Machine-learning estimates, not calculations

1. NiAs(10-11) grown on TaN(10-10) [P-6m2]: estimated r²SCAN+rVV10 work of separation 1.6 J/m²
2. Ti(0001) grown on ScSb(100): estimated r²SCAN+rVV10 work of separation 2.6 J/m²
3. Hf(10-11) grown on MoN(11-20): estimated r²SCAN+rVV10 work of separation 4.6 J/m²
4. Ta5Si3(110) grown on TiRu(110): estimated r²SCAN+rVV10 work of separation 4.6 J/m²
5. F-43m BeS(110) on Pnma Ca3SiO(100): estimated r²SCAN+rVV10 work of separation 0.6 J/m²
6. ZrTe(10-11) grown on MgCu2(100): estimated r²SCAN+rVV10 work of separation 2.2 J/m²
7. V3B4(001) grown on PtSb(10-10): estimated r²SCAN+rVV10 work of separation 2.9 J/m²
8. Sb2Te(0001) grown on Cu2WS4(001): estimated r²SCAN+rVV10 (remark: this method failed a lab check: work of separation) work of separation 0.3 J/m²
9. CuBS2(101) grown on CaPtO3(110): estimated r²SCAN+rVV10 work of separation 1.6 J/m²
10. SrRuO3(010) grown on Mo2N(001): estimated r²SCAN+rVV10 work of separation 3.2 J/m²
11. Cu15Si4(100) grown on MoP(10-10): estimated r²SCAN+rVV10 work of separation 2.4 J/m²
12. AgCuS(010) grown on Li2AgSb(110): estimated r²SCAN+rVV10 work of separation 1.1 J/m²
13. I-4 Ni3P(110) on P6/mmm HfB2(10-11): estimated r²SCAN+rVV10 work of separation 3.2 J/m²
14. CoAl(110) on N-ended Ti3AlN(001) (antiperovskite structure): estimated r²SCAN+rVV10 (remark: this method has passed no lab check, and failed one on pairs that react) work of separation 3.2 J/m²
15. Tm(10-10) grown on Al(110): estimated r²SCAN+rVV10 work of separation 2.6 J/m²
16. I4/mmm TiGa3(112) on F-43m SiGe(110): estimated r²SCAN+rVV10 (remark: this method failed a lab check: work of separation) work of separation 2.2 J/m²
17. Ni(100) grown on ScSi(111): estimated r²SCAN+rVV10 work of separation 3.8 J/m²
18. P4/mmm TiAl(101) on P63/mmc Zr(10-11): estimated r²SCAN+rVV10 work of separation 3.5 J/m²
19. YSb(100) grown on TlBiS2(01-12): estimated r²SCAN+rVV10 (remark: this method failed a lab check: work of separation) work of separation 0.6 J/m²
20. ErMg(100) grown on Ir3Ge7(100): estimated r²SCAN+rVV10 work of separation 3.3 J/m²
21. LiBr(100) grown on SrCu2O2(101): estimated r²SCAN+rVV10 work of separation 0.5 J/m²
22. I-42d CdSnP2(100) on P-4m2 AlInP2(100) [zincblende (110)]: estimated r²SCAN+rVV10 work of separation 1.1 J/m²
23. P-3m1 PtTe2(0001) on Fm-3m NdS(100): estimated r²SCAN+rVV10 work of separation 0.8 J/m²
24. Sr3SnO(100) grown on BaBiO3(10-1): estimated r²SCAN+rVV10 (remark: this method failed a lab check: work of separation) work of separation 2.8 J/m²
25. NbAu2(10-10) grown on YVO4(100): estimated r²SCAN+rVV10 (remark: this method failed a lab check: work of separation) work of separation 1.9 J/m²
26. P63/mmc Ti2AlN(0001) on Im-3m Ta(111): estimated r²SCAN+rVV10 work of separation 4.2 J/m²
27. hexagonal Co(10-10) grown on CaAgAs(10-10): estimated r²SCAN+rVV10 (remark: this method failed a lab check: work of separation) work of separation 2.4 J/m²
28. Ti3SiC2(0001) grown on Ti8C5(0001): estimated r²SCAN+rVV10 work of separation 5.5 J/m²
29. PtTe2(0001) grown on As2Te3(001): estimated r²SCAN+rVV10 (remark: this method failed a lab check: work of separation) work of separation 0.3 J/m²
30. ScAl3(100) grown on Ir(111): estimated r²SCAN+rVV10 work of separation 5.1 J/m²
31. Hf(10-10) grown on La2O2S(0001): estimated r²SCAN+rVV10 (remark: this method failed a lab check: work of separation) work of separation 1.9 J/m²
32. Ni3Ge(110) grown on Ti(10-10): estimated r²SCAN+rVV10 work of separation 5.1 J/m²